# Properties predicted by machine learning for materials that may not exist

[ML-DFT (r2SCAN)] orthorhombic SnCa2N (space group Cmcm, #63), neutral Sn vacancy, under tin-rich conditions: formation energy E_f = 1.10 eV
[ML-DFT (r2SCAN)] amorphous As14In9Ta18Te59 (remark: a learned potential made the glass): ε_s = 23.6